Estimates for ideal, clean interfaces

compound & functional & remark & result \\
\hline
cubic CsPbBr3(100) deposited on orthorhombic SrHfO3(001) & ML-estimated r2SCAN+rVV10 & - & interface separation energy 0.83 J/m² \\
tetragonal Mo5Si3(110) deposited on α2-Ti3Al(10-10) & ML-estimated r2SCAN+rVV10 & - & interface separation energy 4.29 J/m² \\
hexagonal NaO(10-10) deposited on rhombohedral RbSmO2(10-14) & ML-estimated r2SCAN+rVV10 & - & interface separation energy 0.92 J/m² \\
rhombohedral Ni3S2(10-11) deposited on tetragonal BaCu2O2(001) & ML-estimated r2SCAN+rVV10 & this method failed a lab check: work of separation & interface separation energy 1.5 J/m² \\
delafossite PtCoO2(01-12) deposited on hexagonal Ti(0001) & ML-estimated r2SCAN+rVV10 & - & interface separation energy 5.23 J/m² \\
Ta(110)/InTaO4(010) & ML-estimated r2SCAN+rVV10 & this method failed a lab check: a work of adhesion's change between two substrates & work of interfacial separation per unit area 3 J/m² \\
Fm-3m Pt(100) on I41/amd Zr9S2(001) & ML-estimated r2SCAN+rVV10 & - & interface separation energy 6.17 J/m² \\
orthorhombic Cr3C2(101) deposited on hexagonal PtSn(10-10) & ML-estimated r2SCAN+rVV10 & - & interface separation energy 2.55 J/m² \\